Output of a DFT surrogate for real and hypothetical materials (not first-principles results):

ML-r²SCAN run on HfGe4In (F-43m, cubic) finished: reflectance at 450 nm = 65 %
ML-r²SCAN run on Sn9Ta2Mg (I4/mmm, tetragonal) finished: reflectance at 450 nm = 64 %
ML-r2SCAN+rVV10 run on Tb12Te3C2Se3S4 (R3) finished: reflectance at 450 nm = 24 %
ML-r²SCAN run on Fe4NbAs (F-43m, cubic) finished: reflectance at 450 nm = 56 %
ML-r²SCAN run on PdZr2NbO (P4/mmm, tetragonal) finished: reflectance at 450 nm = 53 %
ML-r²SCAN run on TiCu3 (Pm-3n) finished: reflectance at 450 nm = 50 %
ML-r²SCAN run on La8Co3Au2 (C2/m) finished: reflectance at 450 nm = 52 %
ML-r²SCAN run on Pt2In3La (Pmc21, orthorhombic) finished: reflectance at 450 nm = 51 %
ML-r²SCAN run on Te3Au4Ga (I4/mmm, tetragonal) finished: reflectance at 450 nm = 59 %
ML-r²SCAN run on Cr21Tc3Mo3C2N48 (Pmm2) finished: reflectance at 450 nm = 42 %
ML-r²SCAN run on Mo6PtTa5 (Immm, orthorhombic) finished: reflectance at 450 nm = 55 %
ML-r²SCAN run on Ag6Co3Ga8Na2Ba3 (I4/mmm, tetragonal) finished: reflectance at 450 nm = 51 %
ML-r²SCAN run on Pd12FeSc2Y (P4/mmm, tetragonal) finished: reflectance at 450 nm = 61 %
ML-r²SCAN run on Ga6Ag2Rh (Immm, orthorhombic) finished: reflectance at 450 nm = 60 %
ML-r²SCAN run on Ga6Rh7Y4 (Im-3m, cubic) finished: reflectance at 450 nm = 52 %
ML-r²SCAN run on Na2AsSi3 (P-62m) finished: reflectance at 450 nm = 38 %